# Properties predicted by machine learning for possibly hypothetical materials (not first-principles results)

Zn(0001) on PbF2(111) (fluorite structure) | ML-r2SCAN+rVV10 with HSE06 band edges | Schottky barrier to the conduction band 2.03 eV
Na(110) bonded to HfSiO4(101) | ML-r2SCAN+rVV10 with HSE06 band edges | Schottky barrier to the conduction band 2.29 eV
Ni(111) bonded to YOF(0001) | ML-r2SCAN+rVV10 with HSE06 band edges | Schottky barrier to the conduction band 3.14 eV
Pt3Sn(111) bonded to MgSiN2(100) | ML-r2SCAN+rVV10 with HSE06 band edges | Schottky barrier to the conduction band 3.68 eV
Sn(100) bonded to rutile-type GeO2(110) | ML-r2SCAN+rVV10 with HSE06 band edges | Schottky barrier to the conduction band 0.53 eV
Pb(001) bonded to YF3(010) | ML-r2SCAN+rVV10 with HSE06 band edges | Schottky barrier to the conduction band 3.46 eV
Mo(110) on Sn-ended SrSnO3(010) (orthorhombic perovskite structure) | ML-r2SCAN+rVV10 with HSE06 band edges | Schottky barrier to the conduction band 0.22 eV
Re(0001) bonded to CaO(001) | ML-r2SCAN+rVV10 with HSE06 band edges | Schottky barrier to the conduction band 2.47 eV
Pb(111) on ZnGa2O4(001) (spinel structure) | ML-r2SCAN+rVV10 with HSE06 band edges | Schottky barrier to the conduction band 0.74 eV
Os(0001) on Si2N2O(110) (sinoite structure) | ML-r2SCAN+rVV10 with HSE06 band edges | Schottky barrier to the conduction band 4.31 eV
TiN(001) bonded to LaInO3(100) | ML-r2SCAN+rVV10 with HSE06 band edges | Schottky barrier to the conduction band 0.78 eV
W(110) on NaTaO3(120) (orthorhombic perovskite structure) | ML-r2SCAN+rVV10 with HSE06 band edges | Schottky barrier to the conduction band 0.12 eV
Ni(001) bonded to corundum-type In2O3(11−20) | ML-r2SCAN+rVV10 with HSE06 band edges | Schottky barrier to the conduction band -0.47 eV
Sb(0001) on LaScO3(010) (orthorhombic perovskite structure) | ML-r2SCAN+rVV10 with HSE06 band edges | Schottky barrier to the conduction band 2.94 eV
Os(0001) on LaInO3(100) (orthorhombic perovskite structure) | ML-r2SCAN+rVV10 with HSE06 band edges | Schottky barrier to the conduction band 1.58 eV
Ba(110) bonded to SnO2(100) | ML-r2SCAN+rVV10 with HSE06 band edges | Schottky barrier to the conduction band -0.74 eV
Ag(111) bonded to La2SiO5(100) | ML-r2SCAN+rVV10 with HSE06 band edges | Schottky barrier to the conduction band 3.06 eV
NiAl(110) bonded to Sc2Si2O7(111) | ML-r2SCAN+rVV10 with HSE06 band edges | Schottky barrier to the conduction band 2.01 eV
Ir(111) on NaCl(001) (rock salt structure) | ML-r2SCAN+rVV10 with HSE06 band edges | Schottky barrier to the conduction band 3.63 eV
Co(0001) bonded to Ta2O5(110) | ML-r2SCAN+rVV10 with HSE06 band edges | Schottky barrier to the conduction band 1.75 eV
Cr(110) bonded to Y2SiO5(−111) | ML-r2SCAN+rVV10 with HSE06 band edges | Schottky barrier to the conduction band 2.39 eV
NiAl(110) on AlPO4(10−12) (berlinite structure) | ML-r2SCAN+rVV10 with HSE06 band edges | Schottky barrier to the conduction band 2.82 eV
TiAl(101) on Si3N4(0001) (β-silicon nitride structure) | ML-r2SCAN+rVV10 with HSE06 band edges | Schottky barrier to the conduction band 3.47 eV
TiAl(101) on ThO2(110) (fluorite structure) | ML-r2SCAN+rVV10 with HSE06 band edges | Schottky barrier to the conduction band 2.01 eV